Machine-learning estimates, not calculations

[ML-estimated r²SCAN] GaN, oxygen diffusing interstitially, q = -2: migration barrier = 1.62 eV
[ML-estimated r²SCAN] rhombohedral LiTaO3, iron diffusing interstitially, q = 0: migration barrier = 0.79 eV